Machine-learning estimates, not calculations

1. Al2O3 in C2/m, As migration by the interstitial mechanism, θ-phase, charge +3: estimated r²SCAN migration barrier 1.09 eV
2. anatase titanium dioxide, interstitial Fe (Fe_i) diffusion, charge state +2: estimated HSE migration barrier 0.83 eV
3. zinc-blende ZnTe, interstitial Be (Be_i) diffusion, charge state +2: ML-predicted r²SCAN migration barrier 0.52 eV
4. monoclinic hafnium oxide, interstitial P (P_i) diffusion, charge state +1: surrogate HSE migration barrier 2.38 eV
5. fluorite-type nickel disilicide, Si-vacancy-assisted migration of Si-site W: ML-predicted r²SCAN migration barrier 2.01 eV
6. 4H-silicon carbide, interstitial P (P_i) diffusion, charge state 0: surrogate r²SCAN migration barrier 1.59 eV
7. zinc-blende boron arsenide, B-vacancy-assisted migration of B-site La, charge state +3: estimated r²SCAN migration barrier 3.96 eV
8. zinc-blende cadmium telluride, Te-vacancy-assisted migration of Te-site Si, charge state -2: ML-predicted HSE migration barrier 1.82 eV
9. zinc-blende ZnS, interstitial F (F_i) diffusion, charge state +1: surrogate HSE migration barrier 1.67 eV
10. AlAs in F-43m, Si migration by the interstitial mechanism, zinc-blende, charge 0: surrogate HSE migration barrier 0.89 eV
11. rock-salt magnesium oxide, Mg-vacancy-assisted migration of Mg-site Y, charge state -1: estimated r²SCAN migration barrier 2.72 eV
12. HfSiO4 in I41/amd, Co migration by the interstitial mechanism, zircon-type, charge +3: ML-estimated HSE migration barrier 1.01 eV
13. diamond-cubic carbon, interstitial As (As_i) diffusion, charge state -1: ML-predicted r²SCAN migration barrier 4.99 eV
14. zinc-blende gallium phosphide, interstitial Br (Br_i) diffusion, charge state +1: ML-r²SCAN migration barrier 1.24 eV
15. diamond-cubic silicon, interstitial Mn (Mn_i) diffusion, charge state +2: ML-r²SCAN migration barrier 0.84 eV
16. tetragonal zirconia, Zr-vacancy-assisted migration of Zr-site Ti, charge state -4: ML-r²SCAN migration barrier 2.95 eV
17. ZnO in P63mc, Mo migration by the interstitial mechanism, wurtzite, charge +1: ML-estimated r²SCAN migration barrier 0.87 eV
18. wurtzite gallium nitride, Ga-vacancy-assisted migration of Ga-site Ba, charge state -4: ML-predicted r²SCAN migration barrier 2.7 eV
19. fluorite-type calcium fluoride, F-vacancy-assisted migration of F-site S, charge state 0: ML-estimated r²SCAN migration barrier 1.74 eV